Machine-learning estimates, not calculations

- Sr2NI(0001) [R-3m] covered by MgI2(0001) [P-3m1]: ML-estimated r²SCAN+rVV10 work of separation 0.14 J/m²
- TlBiS2(01-12) [R-3m] covered by BaH2(100) [Pnma]: ML-estimated r²SCAN+rVV10 work of separation 0.99 J/m²